| Compound | Method | Remark | W_sep [J/m^2] |
|---|---|---|---|
| I4/mmm Sr4As2O(001) on P21/m Bi2In4S9(100) | ML-r²SCAN+rVV10 | this method failed a lab check | 0.70 |
| Pm-3m KMgH3(110) on Pmn21 Cu2CdGeS4(010) | ML-r²SCAN+rVV10 | this method failed a lab check | 0.73 |